# Estimates from a network trained on simulations for real and hypothetical materials (not first-principles results)

compound, symmetry, theory, E_form [eV/atom]
Ca2LaMg6N9Ta3, P4mm, ML-r2SCAN+rVV10, -1.2
Br6Na2Ti, R-3, ML-HSE06+D3, -1.5